Estimated by a model fitted to DFT

* ThGe (100) on top of magnesium germanium arsenide (110): ML-r2SCAN+rVV10 (remark: this method failed a lab check: work of separation) interfacial work of separation 1.2 J m⁻²
* iridium (111) on a thorium dioxide (111) (fluorite type) substrate: ML-r2SCAN+rVV10 (remark: this method failed a lab check: a work of adhesion's change between two substrates) interfacial work of separation 1.3 J m⁻²
* hafnium nitride (100) on top of LiGa (111): ML-r2SCAN+rVV10 interfacial work of separation 1.2 J m⁻²
* beryllium (0001) on a zirconium silicate (100) (zircon type) substrate: ML-r2SCAN+rVV10 (remark: this method failed a lab check: a work of adhesion's change between two substrates) interfacial work of separation 0.8 J m⁻²
* divanadium carbide (110) on top of ruthenium (0001): ML-r2SCAN+rVV10 interfacial work of separation 5.4 J m⁻²
* dititanium carbide (100) on top of gold (110): ML-r2SCAN+rVV10 interfacial work of separation 3.1 J m⁻²
* P63mc PbI2(0001) on F-43m AlP(111)B: ML-r2SCAN+rVV10 interfacial work of separation 0.2 J m⁻²
* vanadium dihydride (110) on top of tantalum (110): ML-r2SCAN+rVV10 interfacial work of separation 4.1 J m⁻²
* TiIr3 (110) on top of lead(II) oxide (100): ML-r2SCAN+rVV10 (remark: this method failed a lab check: work of separation) interfacial work of separation 1.3 J m⁻²
* praseodymium dihydride (110) on top of Ba3SnO (110): ML-r2SCAN+rVV10 interfacial work of separation 0.8 J m⁻²
* barium trisulfide (100) on top of rhombohedral indium monoselenide (0001): ML-r2SCAN+rVV10 interfacial work of separation 0.3 J m⁻²
* rubidium chloride (100) on top of Mg3NF3 (100): ML-r2SCAN+rVV10 interfacial work of separation 0.4 J m⁻²
* platinum monogermanide (101) on top of NdGa2 (10-11): ML-r2SCAN+rVV10 interfacial work of separation 2.5 J m⁻²
* molybdenum trioxide (100) on top of gallium(III) selenide (010): ML-r2SCAN+rVV10 interfacial work of separation 0.3 J m⁻²
* Pm-3m RuAl(100) on Fm-3m Ca(110): ML-r2SCAN+rVV10 interfacial work of separation 3 J m⁻²
* molybdenum monocarbide (10-10) on top of NdGa2 (0001): ML-r2SCAN+rVV10 interfacial work of separation 3.7 J m⁻²